Formula; Space group; System; Functional; Remark; Result
Sb4Se5S; Pmn21; -; ML-HSE06; -; predicted VBM–CBM gap 1.25 eV
amorphous SiO2–La2O3–Al2O3 (82.4 mol% SiO2, 14.7 mol% La2O3, 2.9 mol% Al2O3); -; -; ML-r²SCAN+rVV10; a learned potential made the glass; formation energy relative to the pure elements -3.20 eV atom⁻¹
CuSi2Ge2As3P2; P3m1, No. 156; -; ML-r²SCAN+rVV10; -; predicted VBM–CBM gap 0.04 eV
InSi3N5; P2_1, No. 4; calculated at 300 K; ML-r2SCAN; -; isotopically pure lattice thermal conductivity 15.7 W/m·K
C20Li22W2N2O8; P-1; -; ML-r²SCAN+rVV10; -; m_h* 4.8 m0
Y2AgGa3; Fmmm, No. 69; Y–Ag exchange defect, charge: 0; ML-r2SCAN; -; antisite pair formation energy (nearby sites) 2.50 eV
TaMo2Si; Cmcm, No. 63; -; ML-r2SCAN; -; K_0 248 GPa
V3Si on a diamond(111) substrate; -; -; ML-r2SCAN; -; interfacial energy σ 3.06 J/m²
a-Tm0.6Si0.4O1.24N0.31 on a 4H-SiC substrate; -; -; ML-r²SCAN with hybrid band edges; "a learned potential made the glass; this method failed a lab check; 4f levels left out"; conduction band discontinuity (insulator minus the semiconductor) 1.10 eV
Y8FeNi7Bi8; F-43m, No. 216; -; ML-r²SCAN+D4; -; G-modulus 50 GPa
VCo2W3N2; P-31m, No. 162; -; ML-r2SCAN; -; G-modulus 154 GPa
CaIrO2(OH)2; C2/m, No. 12; -; ML-r2SCAN; -; predicted VBM–CBM gap 0.38 eV
diyttrium tritelluride (Y2Te3); Immm, No. 71; calculated at 300 K; ML-r²SCAN+rVV10; -; isotopically pure lattice thermal conductivity 4.3 W/m·K
LiC3O3N3H3Cl; R3m, No. 160; -; ML-r2SCAN; -; G-modulus 11.8 GPa
Sr0.5Pb0.5HfO3/LaAl0.5Lu0.5O3 on KNbO3(001); -; -; an ML model of a dielectric-dependent hybrid + spin-orbit coupling; this method failed a lab check; valence band offset (first layer relative to the second layer) 0.49 eV
CuZn(110) on Si3N4(0001) (α-silicon nitride structure); -; -; ML-r²SCAN+rVV10 with HSE06 band edges; -; electron injection barrier 3.96 eV